Estimates, from a fitted model

Each compound, then its ML-estimated transverse sound velocity [km s⁻¹]
SrFe2As2Si0.003Sn0.012: 2.37
V11Ge: 3.30
TaSiSe: 2.45
Ti2AlC0.51N0.49: 5.5
cubic Mg1.92Cd0.08Si0.49Sn0.5Bi0.01 [Fm-3m]: 3.47
Sr4Sb3: 2.03
Zr6Pd7Ga16: 2.69
HfSbIr: 2.36
BeCdGe2P4: 3.42
FeMo2C: 3.61
BeB2O4: 6.5
Ni4Sb9.7Sn2.3: 2.32
V2GaN: 3.86
Cu0.1Ag0.9InTe2: 1.55
Ni5As3: 2.40
GaSiSe3: 1.98
Eu2CdSb2: 1.89
BaFe1.91Mo0.09P2: 3.08
Ta0.97Hf0.03: 2.08
Zn0.74Fe0.18Mg0.064Cu0.016Al1.99O4: 4.80
Nb2.65Al1.35: 3.51
KPr3(SrP)8: 2.61
Zn0.2Ga0.62P0.8Te0.38: 2.79
Zr3Ni2Ta4Fe3: 2.51
orthorhombic Co2SiH2O5 [Imm2]: 3.18
F2: 1.38
V5Sb: 3.15
Mg2.98Y0.02Sb1.5Bi0.5: 1.82
TiOs2: 2.75
Ba0.92Ni4Sb9.9Sn2.1: 2.38
CeCa0.056Mg0.644Sb2: 2.19